These calculated values have been blurred a little, so none is exact

approximate HSE06 predicts that the nearest-neighbour configuration of the Al-on-Hf substitution and the Mg-on-Hf substitution in o-HfO2 (Pca21) (remark: the host may rearrange around Al_Hf–Mg_Hf(0); the host may rearrange around Mg_Hf(0)) has a binding energy for all-neutral constituents of 1.33 eV.